Machine-learning estimates, not calculations

According to ML-predicted r2SCAN+rVV10, orthorhombic GaO₂H(100) covered by orthorhombic ZrSi(111) (remark: this method failed a lab check: work of separation) has a work per unit area to separate the interface into two free surfaces of 0.75 J m⁻².
At the ML-predicted r2SCAN+rVV10 level, monoclinic Pb₂O₃(101̄) covered by NaCl-type LuN(100) shows a work per unit area to separate the interface into two free surfaces of 1.78 J m⁻².
At the ML-predicted r2SCAN+rVV10 level, P6/mmm TaB2(10-11) on P-3m1 MgCl2(0001) (remark: this method failed a lab check: work of separation) shows a work per unit area to separate the interface into two free surfaces of 0.28 J m⁻².
At the ML-predicted r2SCAN+rVV10 level, trigonal Te(101̄0) covered by A15 Cr₃Si(100) (remark: this method failed a lab check: work of separation) shows a work per unit area to separate the interface into two free surfaces of 2.48 J m⁻².
According to ML-predicted r2SCAN+rVV10, tetragonal AgYTe₂(001) covered by cubic Cu₃Au(100) (remark: this method failed a lab check: work of separation) has a work per unit area to separate the interface into two free surfaces of 1.37 J m⁻².
At the ML-predicted r2SCAN+rVV10 level, tetragonal Hf₃Ge₂(110) covered by β-Co(100) shows a work per unit area to separate the interface into two free surfaces of 4.49 J m⁻².
According to ML-predicted r2SCAN+rVV10, full-Heusler Co₂FeAl(110) covered by orthorhombic ScSi(010) has a work per unit area to separate the interface into two free surfaces of 2.75 J m⁻².
At the ML-predicted r2SCAN+rVV10 level, cubic ZrRu(100) covered by hexagonal SrPd₅(101̄0) shows a work per unit area to separate the interface into two free surfaces of 4.73 J m⁻².